NbLaBa2O6 (space group Fm-3m), interstitial H atom, in the growth limit that most favours this defect / ML-r²SCAN with HSE06 band edges (remark: further charges may be stable) / defect formation energy ΔHD,q (q = -1, EF = EV) 5.72 eV